# Neural-network predictions for known or invented materials (not first-principles results)

ML-r2SCAN+rVV10 shifted to the HSE06 gap gives C$_{12}$H$_{19}$TiSe$_5$O$_2$S (P-1, No. 2) an index of refraction at 589 nm of 2.03.
ML-r2SCAN shifted to the HSE06 gap gives BiNaO$_4$Sr (Imma, No. 74) an index of refraction at 589 nm of 1.99.